Estimated by a model fitted to DFT

Within ML-predicted r²SCAN+rVV10, silver(111) deposited on Nb5N6(0001) is found to have a work of separation of 1.8 J/m².
Within ML-predicted r²SCAN+rVV10, Fm-3m Ir(111) on Pm-3m TmIn3(100) is found to have a work of separation of 3.8 J/m².
Within ML-predicted r²SCAN+rVV10, P4/mmm TiAlN2(001) [rock salt (100)] on I4/mmm In(101) is found to have a work of separation of 1.5 J/m².
Within ML-predicted r²SCAN+rVV10, P63/m Ba4Ta2O9(0001) on Pm-3m CsBr(110) is found to have a work of separation of 0.6 J/m².
platinum digermanide (101) deposited on hexagonal carbon(0001) was studied in ML-predicted r²SCAN+rVV10, where its work of separation equals 0.4 J/m².
TmIn3(110) deposited on fcc cobalt(111) was studied in ML-predicted r²SCAN+rVV10, where its work of separation equals 2.6 J/m².
LaMg(100) deposited on cobalt aluminate (100) was studied in ML-predicted r²SCAN+rVV10 (remark: this method failed a lab check: work of separation), where its work of separation equals 3.5 J/m².
Within ML-predicted r²SCAN+rVV10, P42/mnm GeO2(100) on R-3m Sb2Te2Se(0001) is found to have a work of separation of 0.2 J/m².